# Approximate values from a learned model for materials that may not exist (not simulated directly)

ML-DFT-r2SCAN gives BeTe (001) with a Hf₃Si₂ overlayer an interface energy of 0.92 J/m².

ML-r2SCAN, quasi-harmonic to first order gives CrAl₄C₄ (space group P2₁/m) a mean linear thermal expansion at 300 K by r2SCAN of 5.6 10⁻⁶/K.

ML-RPBE gives the (102) surface of MgZrInAl (space group Pmmm) an adsorption energy of O by RPBE of -1.94 eV.

ML-DFT-r2SCAN predicts that Ca₃Co₅ (space group P4/mmm) has a shear modulus of 28.5 GPa.

ML-GW (G₀W₀@r2SCAN) predicts that CaBi₂Nb₂O₉ (space group P2₁) has a predicted band gap of 4.39 eV.

ML-DFT-r2SCAN predicts that the La–Au antisite pair in La₁₆Pt₇Au₈S (space group P4̄m2) (charge: 0) has an energy to exchange two nearby atoms of 1.96 eV.

ML-r2SCAN with hybrid band edges gives the a-Hf₀.₇Zr₀.₃O₂/GaN heterojunction (remark: a learned potential made the glass; this method failed a lab check) an electron barrier of 1.67 eV.

ML-DFT-r2SCAN gives Ba₇CaZrAl₂₄Ge₇ (space group P6₃/mmc) a plasma frequency of 2.65 eV.